Approximate values from a learned model for known or invented materials (not simulated directly):

Calculations on amorphous 72TiO₂·28SrO with ML-r²SCAN (remark: a learned potential made the glass) yield a static dielectric constant ε_0 of 22.5.
With ML-r2SCAN with HSE06's shift, we obtain for amorphous Si23In9Te68 (remark: a learned potential made the glass; this method failed a lab check) an estimated E_g (Tauc) of 1.07 eV.
With ML-r²SCAN, we obtain for Ni21SB20 (Pm-3m) a plasma frequency of 2.60 eV.
Calculations on 1L-PtTe₂ supported on Au(111) with ML-r2SCAN+rVV10 with HSE06 band edges (remark: this method failed a lab check) yield an n-type Schottky barrier of 0.74 eV.
Calculations on K₃S₈Sb₃Zr (Cmc2₁) with ML-r2SCAN+rVV10 yield a shear modulus of elasticity of 16.9 GPa.
With ML-r²SCAN, we obtain for amorphous B44La37Ge19 oxide (remark: a learned potential made the glass) a static dielectric constant ε_0 of 12.4.
With ML-r2SCAN+rVV10, we obtain for the (110) surface of BaTi3Al6Zn2O18 (C2/c) an E_vac − E_VBM of 6.41 eV.
With ML-r2SCAN+rVV10 with HSE06 band edges, we obtain for 1L-SnO supported on RuAl(110) (remark: this method failed a lab check) an n-type Schottky barrier of 1.87 eV.
With ML-r2SCAN+rVV10, we obtain for I4/mmm WSi2(001) on Imma Zn2SnO4(101) [spinel (111)] (remark: this method failed a lab check) an ideal work of separation (W_sep) of 2.16 J m-2.
With an ML model of the study of adsorption in HSE06 (starting from r2SCAN's structures), we obtain for the (010) surface of InTaO4 (P2/c) an energy of adsorption of CH₃ from the Heyd–Scuseria–Ernzerhof (HSE06) functional of 1.23 eV.
With ML-r²SCAN, we obtain for titanium in tantalum at 800 K a grain boundary segregation free energy of -0.40 eV.
With an ML model of the study of adsorption in HSE06 (starting from r2SCAN+rVV10's structures), we obtain for a Mg₄Se₃Te(11-20) slab (R3m) an energy of adsorption of CO from the Heyd–Scuseria–Ernzerhof (HSE06) functional of -0.42 eV.
Calculations on a Fe₅Mn₂O₈(001) slab (Immm) with ML-r2SCAN+U yield a surface energy σ of 0.90 J m-2.
Calculations on amorphous Al70Mg21Ta9 oxide with ML-r²SCAN (remark: a learned potential made the glass) yield an estimated bandgap energy with band tails included of 4.04 eV.
With ML-r2SCAN+U, we obtain for one nickel and one palladium atom with their lattice sites swapped in F₆NiPd (R-3) (charge: 0) a ΔE for site exchange of a nearby atom pair of 2.06 eV.
Calculations on a Pd₂Sc(010) slab (Fddd) with ML-r²SCAN yield a work function φ of 4.04 eV.